Calculated results with some random noise added

C_O-Sn_Ga in monoclinic gallium sesquioxide was studied in approximate HSE06 (remark: C_O–Sn_Ga(+5) may not be converged), where its (5+/1+) defect level above the top of the valence band equals 1.99 eV.
Within approximate HSE06, C on O's site next to C on O's site in HfZrO4 (space group Pc) (an ordered alloy) (remark: a level of C_O–C_O may be missing) is found to have a (2-/4-) defect level above the top of the valence band of 4.77 eV.
Within approximate HSE06, interstitial N next to interstitial N in monoclinic HfO2 (space group P21/c) is found to have a (1-/2-) defect level above the top of the valence band of 3.5 eV.
Within approximate HSE06, As_C-Cᵢ in diamond (carbon) is found to have a (1+/0) defect level above the top of the valence band of 0.94 eV.
Li_Al-Si_Al in wurtzite aluminium nitride was studied in approximate HSE06, where its (0/1-) defect level above the top of the valence band equals 1.27 eV.
Within approximate HSE06, S on O's site next to Sn on Si's site in alpha-quartz SiO2 (space group P3221) (remark: the host may rearrange around S_O–Sn_Si(-1)) is found to have a (0/1-) defect level above the top of the valence band of 5.78 eV.
Within approximate HSE06, Cl_C-Va_C in 4H-carborundum (remark: Cl_C–v_C(+1) has rearranged away from the named sites) is found to have a (2+/1+) defect level above the top of the valence band of 1.45 eV.
Ca_Al-Va_O in alpha-aluminum(III) oxide was studied in approximate HSE06, where its (2+/1+) defect level above the top of the valence band equals 0 eV.